{"formula": "LaH2 deposited on AlGaAs2(001)", "xc": "ML-r2SCAN", "interfacial energy σ [J m⁻²]": -0.78}
{"formula": "CuInSe2(103) [I-42d] with a C(100) [Fd-3m] overlayer", "xc": "ML-r2SCAN+rVV10 with HSE06 band edges", "valence band offset ΔE_v (positive if lower in CuInSe2) [eV]": -0.67}
{"formula": "Sc3CuGeSe7", "sg": "P63", "case": "Se vacancy, in the growth that favours it most", "xc": "ML-r2SCAN with HSE06 band edges", "remark": "further charges may be stable", "formation energy for E_F in the middle of the band gap [eV]": 1.40}
{"formula": "AlInP2(001) [P-4m2] [zincblende (100)] covered by Pt2Si(112) [I4/mmm], coincidence cell 2", "xc": "ML-r2SCAN+rVV10 with HSE06 band edges", "remark": "this method failed a lab check", "Schottky barrier to the conduction band [eV]": 1.21}
{"formula": "LiCl(110) (rock salt structure) covered by Os(0001)", "xc": "ML-r2SCAN+rVV10 with HSE06 band edges", "Schottky barrier to the conduction band [eV]": 3.97}
{"formula": "tetragonal VScO4", "sg": "I41/a", "case": "F dopant on an O site", "xc": "ML-r2SCAN with HSE06 band edges", "remark": "further charges may be stable", "(0/+1) charge transition level above the VBM [eV]": 2.51}
{"formula": "hexagonal Ir", "sg": "P63/mmc", "case": "isolated Ni solute atom", "xc": "ML-r2SCAN", "enthalpy of solution from the pure element [eV]": 0.20}
{"formula": "monoclinic Bi6PtNi(20-1)", "sg": "C2/m", "xc": "ML-r2SCAN+rVV10", "surface energy [J m⁻²]": 0.53}
{"formula": "Al deposited on ZnO(10-10)", "xc": "ML-r2SCAN with HSE06 band edges", "remark": "this method failed a lab check", "Schottky barrier to the conduction band [eV]": -0.45}
{"formula": "triclinic PbZrMg2O6(101)", "sg": "P-1", "case": "from the bulk band edges", "xc": "ML-r2SCAN", "E_vac − E_VBM [eV]": 6.71}
{"formula": "GaAs(100) [F-43m] covered by MgB2(0001) [P6/mmm]", "xc": "ML-r2SCAN+rVV10 with HSE06 band edges", "remark": "this method failed a lab check", "Schottky barrier to the conduction band [eV]": 0.86}
{"formula": "Ga2O3(100) [C2/m] covered by TaSb2(001) [C2/m]", "xc": "ML-r2SCAN+rVV10", "remark": "this method failed a lab check", "separation work [J m⁻²]": 1.42}
{"formula": "I-42m Zr3GeO8(101) on Pn-3m SiC2N4(100), fit 2", "xc": "ML-r2SCAN+rVV10 with HSE06 band edges", "valence band offset ΔE_v (positive if lower in SiC2N4) [eV]": -1.02}
{"formula": "hexagonal V2Cs3Br9", "sg": "P63/mmc", "xc": "ML-r2SCAN+U+rVV10", "E_f [eV per atom]": -1.56}
{"formula": "rhombohedral NbZr12CN6", "sg": "R-3c", "xc": "ML-r2SCAN", "rigidity modulus [GPa]": 91}
{"formula": "CsNaHgS2", "sg": "I-4m2", "xc": "ML-r2SCAN", "rigidity modulus [GPa]": 12.7}